Estimated by a model fitted to DFT

According to estimated HSE06, Lu on Ga's site next to interstitial N in wurtzite GaN (remark: shallow levels aren't counted) has a position of the +2/+1 level above the VBM of 0.45 eV. According to surrogate r2SCAN, interstitial Lu atoms in the +3 charge state in Al2O3 (θ-phase) has a long-range migration barrier of 1.61 eV. According to estimated HSE06, S replacing an O atom beside Mo at a Hf site in monoclinic HfO2 has a binding energy evaluated at the host's own trapped hole's level of -2.97 eV. At the surrogate HSE06 level, P on O's site next to interstitial Li in bixbyite Y2O3 (remark: shallow levels aren't counted) shows a transition level for +8/+6 relative to the VBM of 0.7 eV.